Predictions of a model fitted to DFT (not first-principles results)

ML-r²SCAN gives C2H2Cs2N10 (No. 19) a cohesive energy per atom of 4.39 eV per atom.
ML-r²SCAN gives KTa3O8 (No. 15) a cohesive energy per atom of 6.99 eV per atom.
ML-r²SCAN gives Sc8CuPt2 (No. 12) a cohesive energy per atom of 4.89 eV per atom.
ML-r²SCAN gives Bi2TiO5 (No. 4) a cohesive energy per atom of 4.99 eV per atom.
ML-r²SCAN predicts that BaTa6Pb2C (No. 38) has a cohesive energy per atom of 6.38 eV per atom.
ML-r²SCAN gives IrSbGaAl (No. 47) a cohesive energy per atom of 4.33 eV per atom.
ML-r²SCAN+rVV10 predicts that Ba10Ca3Bi2Te3O27 (No. 14) has a cohesive energy per atom of 5.12 eV per atom.
ML-r²SCAN gives TiAgFeSi (No. 216) a cohesive energy per atom of 4.35 eV per atom.
ML-r²SCAN+rVV10 predicts that Ag2GdInSe4 (I-4) has a cohesive energy per atom of 3.87 eV per atom.
ML-r²SCAN+rVV10 predicts that YIF8 (No. 1) has a cohesive energy per atom of 4.04 eV per atom.
ML-r²SCAN+rVV10 gives Cr12Se19 (R-3m) a cohesive energy per atom of 3.83 eV per atom.
ML-r²SCAN+rVV10 gives Si16H12BrNO2 (P-1) a cohesive energy per atom of 3.97 eV per atom.
ML-r²SCAN predicts that La3RhGe2 (No. 62) has a cohesive energy per atom of 5.12 eV per atom.
ML-r²SCAN+rVV10 predicts that Sr3TaSb3O (No. 62) has a cohesive energy per atom of 4.60 eV per atom.
ML-r²SCAN gives Y8CP6 (Fm-3m) a cohesive energy per atom of 5.60 eV per atom.
ML-r²SCAN gives ScCoPdIn (No. 129) a cohesive energy per atom of 4.39 eV per atom.
ML-r²SCAN+rVV10 gives C12H12NaO12Y (C2221) a cohesive energy per atom of 5.21 eV per atom.
ML-r²SCAN gives Mn5Al6Sn6IrRu2 (No. 71) a cohesive energy per atom of 4.06 eV per atom.
ML-r²SCAN gives Li2MgIn (No. 166) a cohesive energy per atom of 2.06 eV per atom.
ML-r²SCAN+rVV10 gives SrZnInSb2 (No. 166) a cohesive energy per atom of 2.89 eV per atom.
ML-r²SCAN predicts that Li2IrPd2Pt2 (No. 12) has a cohesive energy per atom of 4.58 eV per atom.
ML-r²SCAN+rVV10 predicts that Sr5Ir4Sb4Cl2F4 (No. 139) has a cohesive energy per atom of 5.14 eV per atom.
ML-r²SCAN+rVV10 gives Ag2SbO3 (No. 148) a cohesive energy per atom of 3.78 eV per atom.
ML-r²SCAN+rVV10 gives C6H4BF3O2 (No. 2) a cohesive energy per atom of 5.28 eV per atom.